README: all listed values are machine-learned estimates of what the stated method would give and should not be cited as calculations or measurements. Some random noise has been added.

Density functional theory with surrogate r2SCAN+rVV10 puts the relaxed interfacial work of separation for the Pd(111)/A-type sesquioxide-type La2O3(0001) interface after the addition of Cl impurities at 1.1e15 cm⁻² (remark: this method failed a lab check: a work of adhesion's change between two substrates) at about 1.1 J/m².
The surrogate r2SCAN prediction for the separation energy per unit area (after relaxation, impurity kept on the side that minimizes the energy) of an overlayer of Nb(110) on N-ended ε-Fe2N-type Ta2N(-12-11) with 7.8e14 atoms/cm² of Ti at the buried interface (remark: not checked against measurements) is 3.3 J/m².
Based on surrogate r2SCAN+rVV10, the interfacial work of separation (both surfaces relaxed, impurity retained by the one that binds it more strongly) for the In(101)/rock salt-type ZrC(001) interface with 13.6 Cl atoms per square nanometre (remark: this method has passed no lab check, and failed one on pairs that react) is estimated at about 0.7 J/m².
Within surrogate r2SCAN, the film-substrate work of separation (including relaxation, with the impurity remaining on the surface where it is more stable) for Cu(001) in contact with Al-ended 211 MAX-type V2AlC(0001) across an interface containing a sheet density of 1.3e15 O atoms per cm² (remark: not checked against measurements) comes to 0.7 J/m².
Going by surrogate r2SCAN+rVV10, the relaxed separation work (lower of the values for leaving the impurity on the film or on the substrate) for NbO(110) (niobium monoxide structure) covered first with 1.2e15 Cl atoms per square centimetre and then with W(110) (remark: this method has passed no lab check, and failed one on pairs that react) should be about 1.9 J/m².
Result for the Fe(110)/Sn-ended 211 MAX-type Zr2SnC(0001) interface with 0.42 ML of N (remark: this method has passed no lab check, and failed one on pairs that react), surrogate r2SCAN+rVV10 level, work of separation: 1.60 J/m².
Entry for the Sn(100)/Pd2Si(11-21) (Fe2P structure) stack with C at a dose of 5.6e14 cm^-2 between the layers (remark: not checked against measurements): surrogate r2SCAN separation energy per unit area (after relaxation, impurity kept on the side that minimizes the energy) = 1.48 J/m².
